These calculated values have been blurred a little, so none is exact.

Based on approximate r²SCAN, the metastable transition level ε(1-/2-) measured from the VBM for Al substituting for Hf neighboring the Cu interstitial in monoclinic HfO2 (P21/c) is estimated at 4.24 eV.
Our approximate r²SCAN estimate of the metastable transition level ε(1+/0) measured from the VBM for Hf substituting for Si neighboring P substituting for Si in low quartz (SiO2) is 5.48 eV.
The approximate HSE06 result for the metastable transition level ε(1-/2-) measured from the VBM of N substituting for O neighboring the Li interstitial in monoclinic HfO2 (remark: some electrons of N_O–Li_i(-2) may be the host's own) is 5.61 eV.
When S substituting for As neighboring Se substituting for As in zinc blende GaAs (remark: the host may rearrange around S_As–Se_As(0)) is treated with approximate HSE06, the metastable transition level ε(1+/0) measured from the VBM is 0.43 eV.
This section concerns C on Si's site next to F on C's site in 4H-SiC (P63mc), whose metastable transition level ε(2-/3-) measured from the VBM in approximate r²SCAN is 2.69 eV.
Density functional theory with approximate HSE06 puts the metastable transition level ε(1+/0) measured from the VBM for Re substituting for Mo neighboring the H interstitial in molybdenite (MoS2) (P63/mmc) at about 0.0 eV.
Note on N substituting for O neighboring an O vacancy in A-La2O3 (remark: a level of N_O–v_O may be missing): metastable transition level ε(4+/3+) measured from the VBM with approximate HSE06 is about 2.30 eV.
With the approximate r²SCAN functional, the metastable transition level ε(1-/2-) measured from the VBM for Sr on Hf's site next to Ti on Hf's site in HfZrO4 (Pc, an ordered alloy) works out to 0.5 eV.
Estimated metastable transition level ε(1+/0) measured from the VBM for N substituting for O neighboring Ta substituting for Hf in hafnium zirconium oxide HfZrO4 (Pc, alloy in an ordered configuration) (approximate PBE0): 1.65 eV.
For reference, the approximate r²SCAN metastable transition level ε(5+/4+) measured from the VBM for N substituting for O neighboring Y substituting for Ti in anatase (TiO2) (remark: N_O–Y_Ti(+4) has rearranged away from the named sites; N_O–Y_Ti(+4) may not be converged; the host may rearrange around N_O–Y_Ti(+4)) is 0.3 eV.
When F on O's site next to La on Hf's site in HfO2 (Pca21) is treated with approximate HSE06, the metastable transition level ε(1-/2-) measured from the VBM is about 5.7 eV.
For a system consisting of F on O's site next to interstitial H in cubic Y2O3 (Ia-3), the approximate r²SCAN metastable transition level ε(1+/0) measured from the VBM is about 1.0 eV.
At the approximate r²SCAN level, the metastable transition level ε(6+/5+) measured from the VBM for C substituting for O neighboring Ge substituting for Ga in β-Ga2O3 (remark: C_O–Ge_Ga(+5) may not be converged; the host may rearrange around C_O–Ge_Ga(+5)) is about -0.03 eV.
In the approximate HSE06 description of a Sb vacancy in cubic GaSb (remark: v_Sb can rearrange into a lower defect), the metastable transition level ε(1+/0) measured from the VBM is 0.98 eV.
Approximate r²SCAN puts the metastable transition level ε(1+/0) measured from the VBM for the H interstitial neighboring the H interstitial in wurtzite BeO (P63mc) at 2.11 eV.
